compound, symmetry, case, method, result
Ba12SrCa3Ru8O36, P-3m1, at 300 K, ML-r2SCAN+rVV10, lattice thermal diffusivity 0.81 mm²/s
Zr3Rh2Au, P4/mmm, -, ML-r2SCAN, elastic constant (C13) 141 GPa